Predictions of a model fitted to DFT for materials that may not exist (not simulated directly):

BiMoO4F (C2/m, no. 12), antisite Mo on the Bi sublattice (Mo_Bi) by ML-r2SCAN with HSE06 band edges (remark: further charges may be stable) -> transition level above valence band (+1/0) 2.87 eV
Hg2P2O7·2H2O (P-1, no. 2), La dopant on a Hg site (La_Hg) by ML-HSE06 (remark: further charges may be stable) -> transition level above valence band (+1/0) 3.32 eV